Machine-learning estimates, not calculations

Task: estimate the ML-estimated r²SCAN+rVV10 result for P42/mnm IrO2(110) on Pm-3m HfRu(110).
Answer: work of separation 4.66 J m-2